compound	symmetry	functional	DOS at the Fermi level [per eV per atom]
Sc2SiZn3Ge4	P-4m2	ML-r2SCAN meta-GGA	0.274